Machine-learning estimates, not calculations

With ML-r2SCAN+rVV10, we obtain for Pm-3m YZn(100) on P4/mmm SrNb4O6(001) an interface separation energy of 2.14 J/m².
Calculations on trigonal PtSe2(0001) grown on tetragonal Sr2ZnN2(001) with ML-r2SCAN+rVV10 (remark: this method failed a lab check: work of separation) yield an interface separation energy of 0.68 J/m².
Calculations on hexagonal MoC(10-10) grown on orthorhombic BaTiO3(100) with ML-r2SCAN+rVV10 (remark: this method failed a lab check: work of separation) yield an interface separation energy of 1.41 J/m².
Calculations on cubic RuS2(100) grown on cubic KZnF3(100) with ML-r2SCAN+rVV10 yield an interface separation energy of 0.83 J/m².
Calculations on P4/mbm Hf3Si2(110) on I23 Bi12SiO20(110) with ML-r2SCAN+rVV10 (remark: this method failed a lab check: work of separation) yield an interface separation energy of 3.64 J/m².
With ML-r2SCAN+rVV10, we obtain for monoclinic MoO2(100) grown on rhombohedral PdCoO2(0001) an interface separation energy of 2.93 J/m².
With ML-r2SCAN+rVV10, we obtain for Li2SiO3(100) covered by Ru(0001) (remark: this method failed a lab check: a work of adhesion's change between two substrates) a work of interfacial separation per unit area of 0.71 J/m².
Calculations on Pnma PrScO3(001) on I-42d ZnSnP2(110) with ML-r2SCAN+rVV10 yield an interface separation energy of 1.25 J/m².